Predictions of a model fitted to DFT for materials that may not exist (not first-principles results).

With ML-r2SCAN+rVV10, we obtain for C₄H₁₀CaN₂O₁₀ in No. 15 a hole density-of-states effective mass of 10.8 m₀.

Calculations on ZnLaAgTe₂Se in No. 2 with ML-r2SCAN+rVV10 yield a hole density-of-states effective mass of 0.91 m₀.

Calculations on K₃Ca₂PaTe₃S₃ in No. 5 with ML-r²SCAN yield a hole density-of-states effective mass of 3.24 m₀.

Calculations on Ge8H8Cl2P4Pd in P-1 with ML-r2SCAN+rVV10 yield a hole density-of-states effective mass of 2.70 m₀.

With ML-r2SCAN+rVV10, we obtain for TiSr2F8 in C2/m a hole density-of-states effective mass of 13.3 m₀.

Calculations on SbSeS₅ in No. 1 with ML-r2SCAN+rVV10 yield a hole density-of-states effective mass of 4.0 m₀.

Calculations on SrBeSi₄O₁₀ in No. 64 with ML-r²SCAN yield a hole density-of-states effective mass of 8.1 m₀.

Calculations on ordered MnTe₀.₂₅S₀.₇₅ in No. 6 with ML-r2SCAN+rVV10 yield a hole density-of-states effective mass of 1.88 m₀.